Q: What does ML-HSE give for a vanadium dopant on a zirconium site in BaZr₂O₅ in Cmce, No. 64 (remark: further charges may be stable)?
A: The ε(0/1−) − Ev is 2.91 eV.

Q: What does ML-HSE06 + spin-orbit coupling give for the In₀.₅Ga₀.₅As₀.₇₅Sb₀.₂₅/In₀.₃₁₂₅Al₀.₅Ga₀.₁₈₇₅P interface on InP(001) (remark: this method failed a lab check)?
A: The CBO (In₀.₃₁₂₅Al₀.₅Ga₀.₁₈₇₅P − In₀.₅Ga₀.₅As₀.₇₅Sb₀.₂₅) is 0.44 eV.